Estimated by a model fitted to DFT

4H-SiC in P63mc, Cl occupying one C site directly beside Au at a site normally held by Si
functional: surrogate HSE06
binding energy (attraction positive) for Au_Si(-2) + Cl_C(+1) → Au_Si–Cl_C(-1): 3.94 eV